Machine-learning estimates, not calculations

tetragonal Sn (101) grown on orthorhombic Zn2SnO4 (010) [spinel (110)] was studied in estimated r²SCAN+rVV10 (remark: this method failed a lab check: work of separation), where its work per unit area to separate the interface into two free surfaces equals 1.72 J/m2. orthorhombic ZrPtGe (100) grown on cubic BaO (100) was studied in estimated r²SCAN+rVV10 (remark: this method failed a lab check: work of separation), where its work per unit area to separate the interface into two free surfaces equals 2.12 J/m2. P-3m1 Sc2C(01-11) on Cmce BaB2Se6(001) was studied in estimated r²SCAN+rVV10 (remark: this method failed a lab check: work of separation), where its work per unit area to separate the interface into two free surfaces equals 2.19 J/m2. R-3m Ti5Al2C3(0001) on Fm-3m Th(100) was studied in estimated r²SCAN+rVV10, where its work per unit area to separate the interface into two free surfaces equals 2.66 J/m2. Within estimated r²SCAN+rVV10, Pm-3m SrHg(100) on Fd-3m YNi2(110) is found to have a work per unit area to separate the interface into two free surfaces of 2.28 J/m2. Within estimated r²SCAN+rVV10, C15 HfMo2 (100) grown on cubic RbCl (100) (remark: this method failed a lab check: work of separation) is found to have a work per unit area to separate the interface into two free surfaces of 0.66 J/m2. A15 Nb3Te (111) grown on cubic AcH2 (111) was studied in estimated r²SCAN+rVV10, where its work per unit area to separate the interface into two free surfaces equals 2.3 J/m2. Within estimated r²SCAN+rVV10, Fm-3m Au(110) on C2/m Pt3Si(10-1) is found to have a work per unit area to separate the interface into two free surfaces of 2.7 J/m2. Within estimated r²SCAN+rVV10, Pm-3m BaNbO3(100) on Pm-3m YAg(100) is found to have a work per unit area to separate the interface into two free surfaces of 2.32 J/m2. hexagonal InGaO3 (11-20) grown on half-Heusler NbFeSb (100) was studied in estimated r²SCAN+rVV10, where its work per unit area to separate the interface into two free surfaces equals 2.39 J/m2. Within estimated r²SCAN+rVV10, Bi(0001) on B2O3(01−11) (trigonal boria structure) (remark: this method failed a lab check: a work of adhesion's change between two substrates) is found to have a reversible work per unit area to separate the interface into two free surfaces of 0.2 J/m2. Within estimated r²SCAN+rVV10, tetragonal Hf3Ge (100) grown on tetragonal Mo2B (001) is found to have a work per unit area to separate the interface into two free surfaces of 4.31 J/m2. Within estimated r²SCAN+rVV10, I4/mmm NbPd3(112) on P21/c Sr2B2O5(101) (remark: this method failed a lab check: work of separation) is found to have a work per unit area to separate the interface into two free surfaces of 1.07 J/m2. Within estimated r²SCAN+rVV10, C15 LuIr2 (111) grown on cubic HfW2 (111) is found to have a work per unit area to separate the interface into two free surfaces of 6.76 J/m2. cubic ZrO2 (110) grown on trigonal SrZn2As2 (0001) was studied in estimated r²SCAN+rVV10, where its work per unit area to separate the interface into two free surfaces equals 1.21 J/m2. TaN (10-11) [P-6m2] grown on hexagonal SrAg5 (0001) was studied in estimated r²SCAN+rVV10, where its work per unit area to separate the interface into two free surfaces equals 2.68 J/m2. Within estimated r²SCAN+rVV10, tetragonal TaP (001) grown on orthorhombic ScGe2 (021) is found to have a work per unit area to separate the interface into two free surfaces of 3.97 J/m2. Within estimated r²SCAN+rVV10, Sb(0001) on CaTiO3(100) (orthorhombic perovskite structure) (remark: this method failed a lab check: a work of adhesion's change between two substrates) is found to have a reversible work per unit area to separate the interface into two free surfaces of 0.33 J/m2. bcc V (100) grown on tetragonal Ta2B (001) was studied in estimated r²SCAN+rVV10, where its work per unit area to separate the interface into two free surfaces equals 5.39 J/m2. tetragonal YSi2 (101) grown on β′-NbRu (101) was studied in estimated r²SCAN+rVV10, where its work per unit area to separate the interface into two free surfaces equals 3.51 J/m2. hexagonal Ru (10-11) grown on MAX-phase Ti2AlN (0001) was studied in estimated r²SCAN+rVV10, where its work per unit area to separate the interface into two free surfaces equals 6.37 J/m2. tetragonal MoO2 (001) grown on trigonal HfTe2 (0001) was studied in estimated r²SCAN+rVV10, where its work per unit area to separate the interface into two free surfaces equals 0.76 J/m2. Cmcm HfTe5(010) on P63/mmc ScTe(10-10) was studied in estimated r²SCAN+rVV10, where its work per unit area to separate the interface into two free surfaces equals 0.5 J/m2. orthorhombic NiSi (011) grown on tetragonal InBi (001) was studied in estimated r²SCAN+rVV10, where its work per unit area to separate the interface into two free surfaces equals 1.03 J/m2. hexagonal Hf2S (10-12) grown on monoclinic ScTaO4 (11-1) was studied in estimated r²SCAN+rVV10 (remark: this method failed a lab check: work of separation), where its work per unit area to separate the interface into two free surfaces equals 2.32 J/m2. Within estimated r²SCAN+rVV10, rhombohedral LaCuO3 (10-14) grown on hexagonal MoC (11-20) is found to have a work per unit area to separate the interface into two free surfaces of 4.06 J/m2. hexagonal Ti2AlC (0001) grown on rhombohedral Bi2Se3 (0001) was studied in estimated r²SCAN+rVV10 (remark: this method failed a lab check: work of separation), where its work per unit area to separate the interface into two free surfaces equals 3.14 J/m2. Within estimated r²SCAN+rVV10, a film of Hf (0001) on Mo2N (101) (anti-anatase type) (remark: this method has passed no lab check, and failed one on pairs that react) is found to have a reversible work per unit area to separate the interface into two free surfaces of 4.8 J/m2. hexagonal MoS2 (0001) grown on rhombohedral RbTbSe2 (0001) was studied in estimated r²SCAN+rVV10, where its work per unit area to separate the interface into two free surfaces equals 0.29 J/m2. hexagonal KSnAs (10-10) grown on rock-salt MgO (100) was studied in estimated r²SCAN+rVV10, where its work per unit area to separate the interface into two free surfaces equals 0.41 J/m2. Within estimated r²SCAN+rVV10, half-Heusler YNiSb (110) grown on cubic MgSe2 (110) is found to have a work per unit area to separate the interface into two free surfaces of 2.16 J/m2. Within estimated r²SCAN+rVV10, cubic ZrB12 (100) grown on cubic LaTe (100) is found to have a work per unit area to separate the interface into two free surfaces of 1.92 J/m2.